Approximate values: calculated results with some random noise added.

Estimated complex binding energy for Ca_Al^+1 + Y_Al^+1 → (Ca_Al-Y_Al)^+2 (positive if bound) for a calcium-for-aluminum substitution paired with an yttrium-for-aluminum substitution in α-Al2O3 (approximate PBE0): 0.20 eV.
System: a substitutional beryllium impurity paired with a substitutional nitrogen impurity in diamond (C); functional: approximate HSE06 hybrid DFT; complex binding energy for neutral pair from neutral constituents (positive if bound): 5.80 eV.
The approximate r2SCAN meta-GGA result for the metastable (-2/-1) defect level above the top of the valence band of a boron-for-silicon substitution paired with a hydrogen interstitial in Si2N2O (Cmc2_1, no. 36) (remark: B_Si–H_i(-2) is lower with its parts further apart) is about 3.19 eV.
In this work, the CBM of the second layer relative to the first layer for the interface of AlxGa1−xN (x = 0.0625) with InxGa1−xN (x = 0.25), pseudomorphic on ZnO(0001) at the approximate HSE06+SOC level is about -0.9 eV.
Within the approximate dielectric-dependent hybrid+SOC approximation, the CBM of the second layer relative to the first layer for the interface of β-(AlxGa1−x)2O3 (x = 0.75) with β-Ga2O3, pseudomorphic on β-Al0.5Ga1.5O3(010) takes the value about -1.3 eV.
Evaluating the CBM of the top layer relative to the bottom layer for PdS2 on ZrS2 with approximate r²SCAN+rVV10 with HSE06 band edges gives about 0.9 eV.
According to approximate r2SCAN meta-GGA, the site energy when replacing gallium in the second atomic layer of Al0.25Ga0.75As, with the main interface site taken as zero for iron substituted for aluminum or gallium at the interface between Al0.25Ga0.75As and the GaAs(001) substrate (1.56×10¹⁴ cm⁻²) equals -0.01 eV.
Applied to a magnesium-for-silicon substitution paired with a carbon vacancy in 4H-SiC (P6_3mc, no. 186), approximate HSE06 hybrid DFT gives the complex binding energy for neutral pair from neutral constituents (positive if bound) as about 5.40 eV.
